Machine-learning estimates, not calculations

We ran ML-DFT-HSE06 on Sc on Si's site next to vanadium (V, which isn't a vacancy) on C's site in 4H-SiC (space group P63mc) (remark: shallow levels aren't counted) and found that its (0/-1) acceptor level above the valence band is 2.52 eV. When the Mn_Al substitutional defect adjacent to one Mn atom in place of a host Al atom in wurtzite AlN (space group P63mc) is calculated with ML-estimated HSE06 (remark: shallow levels aren't counted), the transition level for -1/-2 relative to the VBM is 3.06 eV. When the F-on-O substitution next to the Mn interstitial in bixbyite In2O3 is calculated with estimated HSE06 (remark: shallow levels aren't counted), the +3/+2 ionization level above the VBM is 1.59 eV. When substitutional Mn on the Zr site paired with Na at a site normally held by Zr at nearest-neighbour distance in monoclinic ZrO2 is calculated with ML-HSE06 (remark: shallow levels aren't counted), the position of the 0/-1 level above the VBM is 1.14 eV.